Estimated by a model fitted to DFT

ML-predicted HSE06 gives a complex of an interstitial O atom and interstitial Cr at nearest-neighbour separation in o-HfO2 (space group Pca21) a binding energy of the complex formed via Cr_i(+3) + O_i(0) → Cr_i–O_i(+3) of 0.33 eV.
ML-HSE06 predicts that the P_O-H_i pair in α-Al2O3 (remark: shallow levels aren't counted) has a 0/-2 ionization level above the VBM of 6.76 eV.